Machine-learning estimates, not calculations

## c-silicon, P_Si–Hᵢ center
estimated HSE06 results
binding energy E_b (isolated defects minus complex) for neutral pair from neutral constituents: 1.45 eV

## ZB indium phosphide, V_In–Feᵢ center
estimated HSE06 results
binding energy E_b (isolated defects minus complex) for (V_In-Feᵢ)⁰ from V_In⁻ + Feᵢ⁺: 2.15 eV

## wurtzite aluminum nitride, Cl_N–Cl_N center
ML-estimated HSE06 results
binding energy E_b (isolated defects minus complex) for neutral pair from neutral constituents: 0.49 eV

## zinc-blende GaP [F-43m], Li on Ga's site next to Mg on Ga's site
estimated HSE06 results
binding energy E_b (isolated defects minus complex) for neutral pair from neutral constituents: 0.39 eV

## rutile TiO2 [P42/mnm], interstitial Co next to interstitial Ni
ML-predicted HSE06 results
binding energy E_b (isolated defects minus complex) for (Coᵢ-Niᵢ)²⁺ from Coᵢ⁺ + Niᵢ⁺: 0.08 eV

## rhombohedral LaAlO3 [R-3c], Nb on Al's site next to Sr on La's site
ML-HSE06 results
binding energy E_b (isolated defects minus complex) for Fermi level at the conduction band minimum: 0.11 eV

## calcium fluoride [No. 225], Sb_Ca–Coᵢ center
surrogate HSE06 results
binding energy E_b (isolated defects minus complex) for (Sb_Ca-Coᵢ)⁻ from Sb_Ca⁻ + Coᵢ⁰: 1.17 eV

## β-gallium oxide [No. 12], C_O–Fe_Ga center
ML-estimated HSE06 results
binding energy E_b (isolated defects minus complex) for (C_O-Fe_Ga)²⁻ from C_O⁻ + Fe_Ga⁻: -0.25 eV